Surrogate-model predictions

At the ML-estimated DFT-HSE06 level, Si-site Na complexed with Si-site P in β-silicon nitride (P63/m, no. 176) shows a binding energy (positive if they attract) (Na_Si(-1) + P_Si(+1) → Na_Si–P_Si(0)) of 1.4 eV.
According to surrogate DFT-r2SCAN, migration of the Si interstitial in zinc blende aluminum arsenide (net charge 0) has a migration barrier of 0.98 eV.